These calculated values have been blurred a little, so none is exact.

In the case of the Ga0.8125Al0.1875N–aluminum nitride heterointerface (substrate: Al0.3125Ga0.6875N(0001)) (remark: this method failed a lab check: barrier for holes), the valence band discontinuity ΔEv (positive if higher in Al0.1875Ga0.8125N) from approximate HSE06 with spin–orbit coupling is 0.28 eV.
Estimated valence band discontinuity ΔEv (positive if higher in GaAs0.5P0.5) for GaAs0.5P0.5/Al0.375Ga0.625As0.5P0.5 on GaAs0.5P0.5(110) (approximate HSE06 with spin–orbit coupling): about 0.1 eV.
Approximate dielectric-dependent hybrid with spin–orbit coupling valence band discontinuity ΔEv (positive if higher in KTa0.5Nb0.5O3) for KTa0.5Nb0.5O3/KTaO3 on KTaO3(001): about 0.05 eV.
The approximate HSE06 with spin–orbit coupling data give the valence band discontinuity ΔEv (positive if higher in In0.75Ga0.25Sb) for the Ga0.25In0.75Sb–indium antimonide heterointerface (substrate: InSb(001)) (remark: a layer has next to no gap) as about 0.1 eV.
The approximate HSE06 with spin–orbit coupling number for the valence band discontinuity ΔEv (positive if higher in In0.3125Al0.6875As0.1875Sb0.8125) of the In0.3125Al0.6875As0.1875Sb0.8125–Ga0.5625Al0.4375Sb heterointerface (substrate: GaSb(001)) is about -0.1 eV.
In the case of the silver niobate–potassium niobate heterointerface (substrate: AgNbO3(001)), the valence band discontinuity ΔEv (positive if higher in AgNbO3) from approximate dielectric-dependent hybrid with spin–orbit coupling is about 0.8 eV.
For the valence band discontinuity ΔEv (positive if higher in In0.375Al0.3125Ga0.3125P) for the In0.375Al0.3125Ga0.3125P–GaP0.4375As0.5625 heterointerface (substrate: GaAs(001)), the approximate HSE06 with spin–orbit coupling value is -0.4 eV.
If you need the valence band discontinuity ΔEv (positive if higher in β-Al1.5Ga0.5O3) for the β-Ga0.5Al1.5O3–β-AlGa0.75In0.25O3 heterointerface (substrate: β-AlGaO3(010)) (remark: this method failed a lab check: barrier for holes), approximate dielectric-dependent hybrid with spin–orbit coupling gives about 0.1 eV.
With the approximate HSE06 with spin–orbit coupling functional, the valence band discontinuity ΔEv (positive if higher in Al0.5625Ga0.4375P) for the Ga0.4375Al0.5625P–Ga0.1875Al0.8125P heterointerface (substrate: Al0.8125Ga0.1875P(001)) works out to about 0.13 eV.
The short answer is that the approximate HSE06 with spin–orbit coupling valence band discontinuity ΔEv (positive if higher in InAs0.5P0.5) for InAs0.5P0.5/In0.5Al0.5As on InAs(001) is about 0.01 eV.
